Calculated results with some random noise added

| Compound | Symmetry | System | Method | Result |
|---|---|---|---|---|
| hexagonal AlN | P63mc, #186 | vacancy-mediated B diffusion on the Al sublattice, wurtzite, q = -3 | approximate r²SCAN | migration energy barrier E_m parallel to the (0 0 1) plane 1.83 eV |
| trigonal GeO2 | P3121, #152 | Mo_i diffusion, α-quartz, q = +2, unpaired electrons: 2 | approximate HSE06 | migration energy (E_m) parallel to [0 0 1] 1 eV |